Values estimated by a neural network:

NbRh3(110) on CaZn2As2(0001)
functional: ML-r2SCAN+rVV10 with HSE06 band edges
remark: this method failed a lab check
φ_Bn: 0.77 eV

lanthanum monoselenide (100) on beryllium telluride (110)
functional: ML-r2SCAN+rVV10 with HSE06 band edges
remark: this method failed a lab check
φ_Bn: 0.86 eV

zirconium diboride (0001) on potassium tantalate (100)
functional: ML-r2SCAN+rVV10 with HSE06 band edges
remark: this method failed a lab check
φ_Bn: -0.03 eV

silver(111) on potassium magnesium fluoride (100), lattice match 2
functional: ML-r2SCAN+rVV10 with HSE06 band edges
remark: this method failed a lab check
φ_Bn: 4.36 eV

P63/mmc Nb4AlC3(0001) on R-3 MgPSe3(0001)
functional: ML-r2SCAN+rVV10 with HSE06 band edges
remark: this method failed a lab check
φ_Bn: 1.77 eV

palladium monosilicide (111) on magnesium metavanadate (001)
functional: ML-r2SCAN+rVV10 with HSE06 band edges
remark: this method failed a lab check
φ_Bn: 0.58 eV

zirconium disilicide (010) on antimony trisulfide (100)
functional: ML-r2SCAN+rVV10 with HSE06 band edges
remark: this method failed a lab check
φ_Bn: 0.58 eV

PtCoO2(01-12) on barium disilicate (100)
functional: ML-r2SCAN+rVV10 with HSE06 band edges
remark: this method failed a lab check
φ_Bn: 4.54 eV

calcium(100) on aluminum nitride (0001)A, lattice match 3
functional: ML-r2SCAN+rVV10 with HSE06 band edges
remark: this method failed a lab check
φ_Bn: 2.61 eV

gold(100) on strontium bismuth tantalate (100)
functional: ML-r2SCAN+rVV10 with HSE06 band edges
remark: this method failed a lab check
φ_Bn: 0.69 eV

Fd-3m LaPt2(111) on Ibam Ba2ZnSb2(010)
functional: ML-r2SCAN+rVV10 with HSE06 band edges
remark: this method failed a lab check
φ_Bn: 0.20 eV

YMg(110) on hexagonal silicon nitride (10-10), lattice match 2
functional: ML-r2SCAN+rVV10 with HSE06 band edges
remark: this method failed a lab check
φ_Bn: 3.12 eV

cobalt monoboride (001) on zinc telluride (110), lattice match 3
functional: ML-r2SCAN+rVV10 with HSE06 band edges
remark: this method failed a lab check
φ_Bn: 1.05 eV

cobalt monogermanide (110) on Gd3BiO3(100)
functional: ML-r2SCAN+rVV10 with HSE06 band edges
remark: this method failed a lab check; 4f levels left out
φ_Bn: 0.99 eV

aluminum(100) on Mg2PN3(100)
functional: ML-r2SCAN+rVV10 with HSE06 band edges
remark: this method failed a lab check
φ_Bn: 2.68 eV

P4/nmm TaMoN(001) on Pnnm In4Se3(010)
functional: ML-r2SCAN+rVV10 with HSE06 band edges
remark: this method failed a lab check
φ_Bn: -0.12 eV